Estimates, from a fitted model

For each compound: ML-estimated band gap [eV]; ML-estimated heat of formation [eV/atom]; ML-estimated room-temperature thermal conductivity [W/(m K)]; ML-estimated melting temperature [K]
TmAlVBiO8 [I41/amd, No. 141]: 2.77, -2.54, 2.8, 1499
Ag2BeSnTe4: 0.91, -0.21, 1.1, 977
Ba3Sn0.6Bi2.4Se8: 0.74, -1.19, 0.43, 1259
Tl2InAl0.25Ga0.75Se4: 1.68, -0.62, 0.41, 1007
Fe0.92Zn0.08PS [P21/c, No. 14]: 0.20, -0.55, 12, 1418
Gd4TiSe3.6S0.4O4: 0.45, -2.87, 1.5, 1798
Ba2V2Se2O11: 3.08, -2.22, 1.8, 1168
NaDyTe2: 2.12, -1.49, 1.7, 1559